Ba$_6$MgIn$_2$ (C2/m, No. 12) by ML-DFT-r2SCAN → plasma frequency 1.6 eV
Ca2Ni4AgSi3 (P-4m2) by ML-DFT-r2SCAN → plasma frequency 4.6 eV
SmZn$_2$AlGe (P4/nmm, No. 129) by ML-DFT-r2SCAN → plasma frequency 3.4 eV
Sr5Au2Zn (I4/mcm) by ML-DFT-r2SCAN → plasma frequency 2.3 eV